Approximate values from a learned model for possibly hypothetical materials (not first-principles results).

According to ML-r²SCAN + SOC, the lithium silver palladium chloride Li4Ag2Pd3Cl18 (space group P-31m) has a spin splitting ΔEVB of 0.0 meV.
According to ML-r²SCAN + SOC, C9H10N2OS (space group P21) has a spin splitting ΔEVB of 0.0 meV.
At the ML-r²SCAN + SOC level, the calcium strontium gold oxide Ca4SrAu2O8 (space group I4/mmm) shows a spin splitting ΔEVB of 0.0 meV.
According to ML-r²SCAN + SOC, ScInSeSO (space group P21/c) has a spin splitting ΔEVB of 0.0 meV.
According to ML-r²SCAN + SOC, calcium sulphate (space group I41/a) has a spin splitting ΔEVB of 0.0 meV.
According to ML-r²SCAN + SOC, CsTiPS5 (space group P4/mmm) has a spin splitting ΔEVB of 0.0 meV.
According to ML-r²SCAN + SOC, the rubidium potassium aluminum hydride Rb2KAlH6 (space group Fm-3m) has a spin splitting ΔEVB of 0.0 meV.
According to ML-r²SCAN + SOC, the barium silver niobium selenide Ba3AgNbSe6 (space group R-3c) has a spin splitting ΔEVB of 0.0 meV.
According to ML-r²SCAN + SOC, the rubidium silver beryllium sulfide RbAgBeS2 (space group I-4m2) has a spin splitting ΔEVB of 0.1 meV.
According to ML-r²SCAN + SOC, C16H36Ag2P4O5 (space group C2) has a spin splitting ΔEVB of 1.0 meV.
At the ML-r²SCAN + SOC level, BiSF (space group P3m1) shows a spin splitting ΔEVB of 47.1 meV.
At the ML-r²SCAN + SOC level, Mg2H17C21SI2N3 (space group P-1) shows a spin splitting ΔEVB of 0.0 meV.